compound; space group; theory; remark; result
NaLiCu4Sb2S8; I-42m; ML-r2SCAN meta-GGA; -; direction-averaged coefficient of linear thermal expansion (CLTE) at 300 K 13 ppm/°C
Mg0.61Na0.39O0.805 glass; -; ML-r2SCAN+rVV10; a learned potential made the glass; ΔEf -2.4 eV atom⁻¹